Learned estimates of DFT results for materials that may not exist (not calculations):

AuSbAs2 (space group C2/m), (011) surface by an ML model of the study of adsorption in HSE06+D4 (starting from r2SCAN's structures) => energy change on sulfur adsorption using the HSE06 hybrid functional with Grimme's D4 dispersion -0.07 eV
Li2TiO3(111) surface (space group Cmc2_1) by ML-RPBE => ΔE_O (RPBE) 2.37 eV
Ca3Pt2Ga2(011) surface (space group Pbcm) by an ML model of the study of adsorption in HSE06+D4 (starting from r2SCAN's structures) => energy change on hydrogen adsorption using the HSE06 hybrid functional with Grimme's D4 dispersion -0.74 eV
TiNi2(116) surface (space group I4_1/amd) by ML-DFT-r2SCAN => r2SCAN-calculated fluorine adsorption energy ΔE_F -2.08 eV
PdW18S35(11-20) surface (space group P3m1) by an ML model of the study of adsorption in HSE06+D4 (starting from r2SCAN+rVV10's structures) => energy change on sulfur adsorption using the HSE06 hybrid functional with Grimme's D4 dispersion -1.64 eV
Ti3MgN(100) surface (space group Pm-3m) by ML-RPBE => RPBE adsorption energy of CO -3.28 eV
Pt8PTe7(001) surface (space group Cm) by an ML model of the study of adsorption in HSE06 (starting from r2SCAN's structures) => E_ad of H using HSE06 -0.27 eV
Hf5BN3 (space group R3m), (01-18) surface by ML-RPBE => ΔE_H (RPBE) -1.06 eV